Ca₃P₃N₇ (P2/c) | ML-r2SCAN | average longitudinal optical (LO) phonon energy: 56 meV
Na2ZnSi2Se6 (Cc) | ML-r2SCAN | average longitudinal optical (LO) phonon energy: 23 meV
cadmium thioindate (CdIn₂S₄) (P4̄2m) | ML-r²SCAN+rVV10 and r²SCAN | average longitudinal optical (LO) phonon energy: 32 meV
LiGa₅Se₄S₄ (Pna2₁) | ML-r2SCAN | average longitudinal optical (LO) phonon energy: 33 meV
K3BiSbCl9 (C2/m) | ML-r²SCAN+rVV10 and r²SCAN | average longitudinal optical (LO) phonon energy: 26 meV
yttrium orthocobaltite (YCoO₃) (P1̄) | ML-r2SCAN | average longitudinal optical (LO) phonon energy: 63 meV
ordered Zn₀.₂₅Hg₀.₂₅Cd₀.₅Se (I4̄2m) | ML-r²SCAN+rVV10 and r²SCAN | average longitudinal optical (LO) phonon energy: 21 meV
Lu₂GeMoO₈ (I2₁2₁2₁) | ML-r2SCAN | average longitudinal optical (LO) phonon energy: 59 meV
SrLa₂O₄ (Pnma) | ML-r2SCAN | average longitudinal optical (LO) phonon energy: 56 meV
Cu₄GeO₄ (Pcca) | ML-r2SCAN | average longitudinal optical (LO) phonon energy: 42 meV
Al2B8O15 (P-1) | ML-r2SCAN | average longitudinal optical (LO) phonon energy: 111 meV
Y6Ga2SnS14 (P3) | ML-r2SCAN | average longitudinal optical (LO) phonon energy: 34 meV
P₂Te₂S (C2/m) | ML-r²SCAN+rVV10 and r²SCAN | average longitudinal optical (LO) phonon energy: 23 meV
BaSrGa₆Se₇S₂ (P1̄) | ML-r2SCAN | average longitudinal optical (LO) phonon energy: 19 meV
Ac₃CuSiS₇ (P6₃) | ML-r2SCAN | average longitudinal optical (LO) phonon energy: 30 meV
Rb₂U₃O₈(TeO₃)₂ (P1̄) | ML-r2SCAN | average longitudinal optical (LO) phonon energy: 42 meV
Sn₂SiO₆ (P2₁2₁2) | ML-r2SCAN | average longitudinal optical (LO) phonon energy: 77 meV
Na4SnS4 (Pnma) | ML-r2SCAN | average longitudinal optical (LO) phonon energy: 31 meV
SrNb₂O(P₄O₁₃)(P₂O₇) (C2/m) | ML-r2SCAN | average longitudinal optical (LO) phonon energy: 76 meV
Ho₂SeO₆ (Pnnm) | ML-r2SCAN | average longitudinal optical (LO) phonon energy: 65 meV
Sr3BCNCl2 (Pnma) | ML-r2SCAN | average longitudinal optical (LO) phonon energy: 37 meV
dicalcium diarsenate (Ca₂As₂O₇) (Imma) | ML-r2SCAN | average longitudinal optical (LO) phonon energy: 68 meV
CsBa₂NiO₄ (C2/c) | ML-r2SCAN | average longitudinal optical (LO) phonon energy: 37 meV
Sc(OH)₂I (P2₁/m) | ML-r²SCAN+rVV10 and r²SCAN | average longitudinal optical (LO) phonon energy: 49 meV
Li2O (R-3m) | ML-r²SCAN+rVV10 and r²SCAN | average longitudinal optical (LO) phonon energy: 92 meV
GeS2 (P63mc) | ML-r²SCAN+rVV10 and r²SCAN | average longitudinal optical (LO) phonon energy: 39 meV
AuN₂S₂ (C2/m) | ML-r²SCAN+rVV10 and r²SCAN | average longitudinal optical (LO) phonon energy: 24 meV
Li6Au2Se3S3 (Pna21) | ML-r2SCAN | average longitudinal optical (LO) phonon energy: 34 meV
Ca2PdSnO6 (P21/c) | ML-r2SCAN | average longitudinal optical (LO) phonon energy: 58 meV
Ti₃Pt₄Bi₂Sn₂ (I4̄2m) | ML-r2SCAN | average longitudinal optical (LO) phonon energy: 25 meV
ordered Mg₀.₂₅Hg₀.₂₅Cd₀.₅Te (I4̄2m) | ML-r²SCAN+rVV10 and r²SCAN | average longitudinal optical (LO) phonon energy: 17 meV
Na₃CrH₇ (Cm) | ML-r2SCAN | average longitudinal optical (LO) phonon energy: 56 meV